Surrogate-model predictions

ZrW2 (110) (Fd-3m) with a ScNi2 (110) (Fd-3m) overlayer | surrogate r2SCAN+rVV10 | work of separation (WoS): 4.8 J m⁻²
FePt (001) (P4/mmm) with a Co2FeAl (111) (Fm-3m) overlayer | surrogate r2SCAN+rVV10 | work of separation (WoS): 5 J m⁻²
LaOBr (001) (P4/nmm) with a Cu2CdGeSe4 (001) (I-42m) overlayer | surrogate r2SCAN+rVV10 | work of separation (WoS): 0.4 J m⁻²
PdCoO2 (0001) (R-3m) with an YCu5 (11-21) (P6/mmm) overlayer | surrogate r2SCAN+rVV10 | work of separation (WoS): 4.4 J m⁻²
Mo-terminated Mo3Si (110)/Co (0001) interface | surrogate r2SCAN+rVV10 (remark: this method has passed no lab check, and failed one on pairs that react) | interfacial cleavage energy: 4.4 J m⁻²
P-4m2 InGaAs2(100) [zincblende (110)] on Pnnm CaBr2(010) | surrogate r2SCAN+rVV10 | work of separation (WoS): 0.3 J m⁻²
DyH2 (110) (Fm-3m) with a Sn (110) (I41/amd) overlayer | surrogate r2SCAN+rVV10 | work of separation (WoS): 1.3 J m⁻²
P63/mmc Ti2AlC(0001) on I4/m Ba2CaWO6(101) | surrogate r2SCAN+rVV10 (remark: this method failed a lab check: work of separation) | work of separation (WoS): 1.7 J m⁻²
P213 RhSi(110) on P213 RuSi(110) | surrogate r2SCAN+rVV10 (remark: this method failed a lab check: work of separation) | work of separation (WoS): 4.6 J m⁻²
Sr3SnO (100) (Pm-3m) with a NbSb2 (20-1) (C2/m) overlayer | surrogate r2SCAN+rVV10 | work of separation (WoS): 1.6 J m⁻²
Mg4Nb2O9 (0001) (P-3c1) with a Bi2Te3 (0001) (R-3m) overlayer | surrogate r2SCAN+rVV10 | work of separation (WoS): 0.4 J m⁻²
YB2 (10-11) (P6/mmm) with an YbIn (110) (Pm-3m) overlayer | surrogate r2SCAN+rVV10 | work of separation (WoS): 2.2 J m⁻²
RbLaS2 (10-11) (R-3m) with a TiIr3 (100) (Pm-3m) overlayer | surrogate r2SCAN+rVV10 (remark: this method failed a lab check: work of separation) | work of separation (WoS): 1.5 J m⁻²
Pmn21 Ag3AsS4(110) on P63mc GaN(10-10) | surrogate r2SCAN+rVV10 | work of separation (WoS): 0.9 J m⁻²
Lu2Si2O7 (010) (C2/m) with a V3Ge (110) (Pm-3n) overlayer | surrogate r2SCAN+rVV10 (remark: this method failed a lab check: work of separation) | work of separation (WoS): 2.1 J m⁻²
CuAlO2 (10-10) (P63/mmc) with a Mg2GeO4 (110) (Fd-3m) overlayer | surrogate r2SCAN+rVV10 | work of separation (WoS): 1 J m⁻²
Ti3O (10-11) (P-31c) with a Pd7Se4 (010) (P21212) overlayer | surrogate r2SCAN+rVV10 | work of separation (WoS): 4.6 J m⁻²
TiB (001) (Pnma) with a Pt (100) (Fm-3m) overlayer | surrogate r2SCAN+rVV10 | work of separation (WoS): 5.7 J m⁻²
SnF4 (001) (I4/mmm) with a NiS (10-11) (R3m) overlayer | surrogate r2SCAN+rVV10 (remark: this method failed a lab check: work of separation) | work of separation (WoS): 0.3 J m⁻²
Pnma Ir2Si(010) on I4/mmm TiAl3(112) | surrogate r2SCAN+rVV10 | work of separation (WoS): 4.5 J m⁻²
NdAlO3 (10-14) (R-3c) with a Cu3Au (110) (Pm-3m) overlayer | surrogate r2SCAN+rVV10 (remark: this method failed a lab check: work of separation) | work of separation (WoS): 1.3 J m⁻²
Si2N2O (100) (Cmc21) with a TiAl3 (101) (I4/mmm) overlayer | surrogate r2SCAN+rVV10 (remark: this method failed a lab check: work of separation) | work of separation (WoS): 3.1 J m⁻²
P-3m1 BaMg2P2(10-11) on P-3m1 SrMg2N2(10-11) | surrogate r2SCAN+rVV10 | work of separation (WoS): 0.9 J m⁻²
Sc2O2S (0001) (P63/mmc) with a V3Sn (111) (Pm-3n) overlayer | surrogate r2SCAN+rVV10 (remark: this method failed a lab check: work of separation) | work of separation (WoS): 1.8 J m⁻²